Approximate values: calculated results with some random noise added.

Approximate r2SCAN puts the segregation free energy at grain boundaries (ΔF_seg) for Ge in W at 400 K at about -1.27 eV.
If you need the segregation free energy at grain boundaries (ΔF_seg) for Cl in Pt at 450 K, approximate r2SCAN gives about -0.8 eV.
With the approximate r2SCAN functional, the segregation free energy at grain boundaries (ΔF_seg) for Ag in Ta at 400 K works out to -0.69 eV.
[approximate r2SCAN] The segregation free energy at grain boundaries (ΔF_seg) for tin in titanium at 600 K is about -0.26 eV.
Applied to niobium in tantalum at 900 K, approximate r2SCAN gives the segregation free energy at grain boundaries (ΔF_seg) as about -0.4 eV.
System: bromine in tantalum at 650 K; functional: approximate r2SCAN; segregation free energy at grain boundaries (ΔF_seg): -1.2 eV.
Evaluating the segregation free energy at grain boundaries (ΔF_seg) for Ge in Pd at 650 K with approximate r2SCAN gives -0.4 eV.
Using approximate r2SCAN, we find that the segregation free energy at grain boundaries (ΔF_seg) for indium in silver at 750 K is about -0.1 eV.
